Wherever a method is named below, the value is a machine-learned estimate of what it would give, not a calculation or measurement. Some random noise has been added.

The relaxed work of separation for the Rh(111)/β-gallia-type Ga2O3(100) junction incorporating Cr at a dose of 7.6e14 cm^-2 (remark: this method failed a lab check: a work of adhesion's change between two substrates), according to estimated r2SCAN+rVV10, is about 2.2 J/m².
In this work, the separation energy per unit area (after relaxation, impurity kept on the side that minimizes the energy) for a layer of Os(0001) on a substrate of PtCoO2(01-12) (delafossite structure) with 5.8e14 C atoms per square centimetre sandwiched between them (remark: not checked against measurements) at the estimated r2SCAN level is 0.8 J/m2.
Applied to Ce(111) on Sr-ended SrHfO3(101) (orthorhombic perovskite structure) with H at an areal density of 3.8 nm^-2 trapped beneath the film (remark: this method failed a lab check: a work of adhesion's change between two substrates), estimated r2SCAN+rVV10 gives the work of separation as 1.42 J/m2.
In the case of the W(110)/α-cristobalite-type SiO2(101) boundary decorated with 1.3e15 H atoms per square centimetre (remark: not checked against measurements), the impurity-modified work of separation from estimated r2SCAN is 0.2 J/m².
Estimated r2SCAN+rVV10 predicts the relaxed separation energy per unit area for Sb(0001) deposited over 1.8e14 H atoms per square centimetre on GaN(11-20) (wurtzite structure) (remark: this method failed its lab check) to be 0.82 J/m².
For the W(110)-on-δ-MoN-type MoN(10-11) interface carrying an amount of F equivalent to 0.67 ML (remark: not checked against measurements), the relaxed film-substrate work of separation expected from estimated r2SCAN is 1.02 J/m2.
Note on Ni(111) bonded to spinel-type MgGa2O4(001) with S at 1/3 monolayer coverage in between (remark: not checked against measurements): interfacial work of separation (both surfaces relaxed, impurity retained by the one that binds it more strongly) with estimated r2SCAN is about 0.0 J/m2.
[estimated r2SCAN] The interfacial work of separation for Ba(110) bonded to N-ended antiperovskite-type Ti3AlN(001) with C at an areal density of 9.6 nm^-2 in between (remark: not checked against measurements) is about 2.0 J/m2.
Using estimated r2SCAN, we find that the separation energy per unit area (after relaxation, impurity kept on the side that minimizes the energy) for a film of Pt(001) on β-silicon nitride-type Si3N4(0001) with C at an areal density of 11.3 nm^-2 at the interface (remark: not checked against measurements) is 2.84 J/m².
In the estimated r2SCAN+rVV10 description of the Ta(110)/B-type pentoxide-type Nb2O5(111) junction incorporating Zr at 1/4 monolayer coverage (remark: this method failed a lab check: a work of adhesion's change between two substrates), the relaxed work of separation (impurity left on the energetically preferred surface) is 2.4 J/m².
Density functional theory with estimated r2SCAN puts the relaxed work of separation for the Bi(0001)/wurtzite-type ZnO(10-10) interface after the addition of Cl impurities at 4.5e14 cm⁻² (remark: not checked against measurements) at about 0.5 J/m².
Note that the estimated r2SCAN separation energy per unit area (after relaxation, impurity kept on the side that minimizes the energy) for Bi(0001) on W-ended W2B(001) (CuAl2 structure) with S at an areal density of 13.8 nm^-2 where the two meet (remark: not checked against measurements) is about 0.2 J/m2.
Within the estimated r2SCAN+rVV10 approximation, the film-substrate work of separation (including relaxation, with the impurity remaining on the surface where it is more stable) for an overlayer of Ru(0001) on GeO2(0001) (quartz structure) with an amount of C equivalent to 2/3 ML at the buried interface (remark: this method failed a lab check: a work of adhesion's change between two substrates) takes the value 1.2 J/m².
At the estimated r2SCAN level, the separation energy per unit area (after relaxation, impurity kept on the side that minimizes the energy) for In(101) in contact with MnP-type NiSi(011) across an interface containing P at a coverage of 1/3 ML (remark: not checked against measurements) is 1.2 J/m2.
Estimated r2SCAN interfacial work of separation (both surfaces relaxed, impurity retained by the one that binds it more strongly) for Pt(001)/Re-ended rhenium diboride-type ReB2(0001) with 8.0 atoms of S per square nanometre between film and substrate (remark: not checked against measurements): about 1.0 J/m2.
In estimated r2SCAN+rVV10, the relaxed interfacial work of separation associated with the Re(0001)/MgO(110) (rock salt structure) boundary decorated with S at 9.2 atoms per nm² (remark: this method failed a lab check: a work of adhesion's change between two substrates) is about 0.7 J/m².
